Surrogate-model predictions

{"formula": "bixbyite In2O3", "case": "complex formed by a titanium atom occupying an indium lattice site and vanadium in an interstitial position", "xc": "ML-estimated HSE", "binding energy for neutral pair from neutral constituents (> 0 is attractive) [eV]": -0.11}
{"formula": "Si-I", "case": "substitutional N on the Si site immediately neighbouring the Li interstitial", "xc": "ML-estimated HSE06", "association energy for N_Si(0) + Li_i(+1) → N_Si–Li_i(+1) [eV]": 0.31}
{"formula": "α-Al2O3", "case": "Cu on Al's site next to Zn on Al's site", "xc": "surrogate HSE06", "binding energy (positive if they attract) (Cu_Al(0) + Zn_Al(0) → Cu_Al–Zn_Al(0)) [eV]": 0.4}
{"formula": "HfSiO4", "sg": "I41/amd", "case": "V_Hf-C_i complex", "xc": "surrogate HSE06", "binding energy evaluated at the valence band's top [eV]": 2.37}
{"formula": "InGaZnO4", "sg": "P2/m", "case": "Li occupying one Zn site paired with one Al atom in place of a host In atom at nearest-neighbour distance, an ordered alloy", "xc": "ML-estimated HSE06", "pair binding energy (Al_In(0) + Li_Zn(+1) → Al_In–Li_Zn(+1)) [eV]": 0.15}
{"formula": "wurtzite ZnO", "case": "Na on the Zn sublattice in the first coordination shell of Na at a site normally held by Zn", "xc": "ML-estimated HSE06", "association energy for Na_Zn(-1) + Na_Zn(-1) → Na_Zn–Na_Zn(-2) [eV]": -0.56}
{"formula": "monoclinic ZrO2", "case": "Cd on Zr's site next to interstitial O", "xc": "ML-HSE06", "remark": "shallow levels aren't counted", "energy of the -2/-4 transition below the conduction band bottom [eV]": 2.35}
{"formula": "β-Ga2O3", "case": "Al_Ga-Ta_Ga complex", "xc": "ML-estimated HSE06", "charge-conserving binding energy for Al_Ga(0) + Ta_Ga(+1) → Al_Ga–Ta_Ga(+1) [eV]": 0.02}
{"formula": "3C-SiC", "case": "substitutional beryllium on the silicon sublattice beside arsenic at a silicon site", "xc": "estimated HSE06", "remark": "shallow levels aren't counted", "0/-1 level, VBM-referenced [eV]": 0.81}
{"formula": "monoclinic HfO2", "sg": "P21/c", "case": "Mg on Hf's site next to interstitial vanadium (V, which isn't a vacancy)", "xc": "ML-estimated HSE06", "binding energy Eb for (Mg_Hf-vanadium_i)′ from Mg_Hf′′ + vanadium_i^• (> 0 is attractive) [eV]": 1.27}
{"formula": "zinc-blende GaAs", "case": "nearest-neighbour configuration of Si on the As sublattice and Y occupying one Ga site", "xc": "ML-predicted HSE06", "binding energy for Si_As(-1) + Y_Ga(0) → Si_As–Y_Ga(-1) [eV]": -0.12}
{"formula": "α-quartz SiO2", "case": "interstitial Li next to interstitial O", "xc": "surrogate HSE06", "remark": "shallow levels aren't counted", "energy of the 0/-1 transition above the valence band top [eV]": 3.18}